ML-r²SCAN+rVV10 predicts that amorphous InAgAsSe (atomic ratio In:Ag:As:Se = 42:6:26:26) (remark: a learned potential made the glass) has a formation energy of -0.29 eV per atom.